# Neural-network predictions for real and hypothetical materials (not simulated directly)

[ML-r²SCAN] Li4Be3(PO4)3F [P2] (remark: without LO-TO splitting): top zone-centre optical mode = 1182 1/cm
[ML-r²SCAN] TaCr7 [No. 229] (remark: without LO-TO splitting): top zone-centre optical mode = 309 1/cm
[ML-r2SCAN+rVV10] K2Zn3S4 [No. 72] (remark: without LO-TO splitting): top zone-centre optical mode = 352 1/cm
[ML-r2SCAN+U] RbCrCuF6 [No. 2] (remark: without LO-TO splitting): top zone-centre optical mode = 596 1/cm